Estimates, from a fitted model

For each compound: ML-estimated hardness [HV]; ML-estimated thermal conductivity [W/(m K)]
CaPrSi: 325, 3.4
Cr₂O: 1042, 11
Ca₂NiCuGe₂: 474, 24
cubic LiAlGe₀.₉₇Sn₀.₀₃ (space group F-43m): 607, 7.9
Ir0.58Ni0.42O2: 1119, 14
Sr₆TiGd₃Nb₃O₂₀: 692, 1.8
Ru2Zn11: 451, 17
Ti₀.₄V₀.₆C: 3464, 28
Li₃ScF₆: 284, 3.5
Na₀.₇Li₀.₃F: 77, 8
Fe₆MoO₁₁: 714, 4.6
O10Rb2W3 (space group C2/c): 400, 1.9
HfCu₅Sn₁.₉₅As₀.₀₅: 432, 26
Co₂V: 905, 17
BaSc₂: 122, 5.2
AlCrCoAu: 476, 15
AlB: 871, 180
In₃Se₈: 124, 0.75
Ti2Fe4GeO9: 756, 2.3
PrSe₂B₂: 576, 5.4
C3In3Lu: 712, 9
Hf₂₁Y₂Nb₆: 320, 12
TaSi₂Ir₆: 1120, 8
Ti₀.₁₁Al₀.₈₉N: 1831, 13